Machine-learning estimates for materials that may not exist (not first-principles results):

At the ML-r²SCAN+rVV10 level, Ni(111) on BaO-ended BaZrO3(001) (cubic perovskite structure) (remark: this method failed a lab check) shows a reversible work per unit area to separate the interface into two free surfaces of 1.02 J/m^2.

According to ML-DD-RSH-CAM, a H vacancy (V$_{\mathrm{H}}$) in Sb$_{6}$H$_{12}$O$_{2}$ (P$\bar{1}$, #2) (remark: further charges may be stable) has a charge-state transition level (0/-) referenced to the VBM of 1.21 eV.

At the ML-r²SCAN with hybrid band edges level, a-Sc$_{0.9}$Si$_{0.1}$O$_{1.55}$ on a ML MoSe$_{2}$ substrate (remark: a learned potential made the glass; this method failed a lab check) shows a conduction band offset (Sc$_{0.9}$Si$_{0.1}$O$_{1.55}$ relative to MoSe$_{2}$) of 2.38 eV.

According to ML-r²SCAN and HSE06, Sr2Lu2Bi3SbO12 (P-1) has a static relative permittivity of 22.5.

At the ML-r²SCANh level, Zr$_{3}$Ni$_{4}$As$_{4}$ (I$\bar{4}$2m, #121) shows a formation energy of -0.91 eV per atom.

According to ML-r²SCAN, a crystalline Mo$_{3}$WN$_{4}$/a-ZrO$_{2}$ stack (remark: a learned potential made the glass; this method failed a lab check) has an effective work function of 3.99 eV.

At the ML-r²SCAN level, Ba$_{2}$MgGa (Cmcm, #63) shows a formation energy of -0.25 eV per atom.

According to ML-DD-RSH-CAM, Hf on S's site in Hf2N2S (P-3m1) (remark: further charges may be stable) has a charge-state transition level (0/-) referenced to the VBM of 1.99 eV.

According to ML-r²SCAN+rVV10 with HSE06 band edges, monolayer MoTe2 on Sn(100) (remark: this method failed a lab check) has an n-type SBH of 0.56 eV.

At the ML-r²SCAN+D3 level, a-Ga–Si–Se (13 at.% Ga, 23 at.% Si and 64 at.% Se) (remark: a learned potential made the glass) shows an estimated band gap (tail states excluded) of 2.11 eV.

According to ML-r²SCAN, Co8NiGe (Cmmm) has an estimated bandgap of 0.00 eV.

At the ML-r²SCAN+rVV10 with HSE06 band edges level, a monoclinic CuAl(001)/P-AuBr(001) stack (remark: this method failed a lab check) shows an n-type SBH of 1.32 eV.

According to ML-r²SCAN, the (0 0 1) surface plane of YGa$_{2}$Si$_{2}$ (I4/mmm, #139) has a work function Φ of 4.38 eV.

At the ML-r²SCAN level, a-Si-La-O-N (cation ratio Si:La = 54:46, N/(N+O) = 0.39) (remark: a learned potential made the glass) shows a formation energy of -2.55 eV per atom.

According to ML-r²SCAN+rVV10 with HSE06 band edges, monolayer SnSe on W(100) (remark: this method failed a lab check) has an n-type SBH of 0.67 eV.

According to ML-RPBE, the (1 0 0) surface plane of CuO$_{2}$ (Pa$\bar{3}$, #205) has a RPBE adsorption energy of OH of 1.54 eV.

According to ML-r²SCAN+rVV10, TiAl(101) on a ZnGa$_{2}$O$_{4}$(001) substrate (remark: this method failed a lab check) has a reversible work per unit area to separate the interface into two free surfaces of 1.95 J/m^2.

According to ML-r²SCAN+rVV10, ML PtSe$_{2}$ contacted by RhTe$_{2}$ has a W$_{ad}$ (unrelaxed) of 0.38 J/m^2.

At the ML-r²SCAN level, Rb$_{2}$Cr$_{2}$O$_{7}$ (P$\bar{1}$, #2) shows a formation energy of -2.03 eV per atom.

According to ML-r²SCAN, the (021) surface of CaBe2Te3 (Cc) has an E$_{surf}$ of 0.34 J/m^2.

According to ML-HSE06 + SOC, the In$_{0.875}$Ga$_{0.125}$As$_{0.875}$P$_{0.125}$/Al$_{0.125}$Ga$_{0.875}$As$_{0.25}$Sb$_{0.75}$ heterojunction grown on GaSb(001) (remark: this method failed a lab check) has a conduction band offset E$_{c}$(Al$_{0.125}$Ga$_{0.875}$As$_{0.25}$Sb$_{0.75}$) − E$_{c}$(In$_{0.875}$Ga$_{0.125}$As$_{0.875}$P$_{0.125}$) of 0.65 eV.

At the ML-r²SCAN+rVV10 level, Y$_{6}$Si$_{2}$Te$_{3}$Se (I4/m, #87) shows a B$_{0}$ of 69 GPa.

According to ML-optB86b-vdW, WOCl$_{2}$ (P3$_{1}$21, #152) has an estimated bandgap of 0.14 eV.

According to ML-r²SCAN+rVV10, orthorhombic SrSi$_{6}$N$_{8}$(010) grown on rhombohedral AlF$_{3}$(01$\bar{1}$2) (remark: this method failed a lab check) has a work per unit area to separate the interface into two free surfaces of 1.55 J/m^2.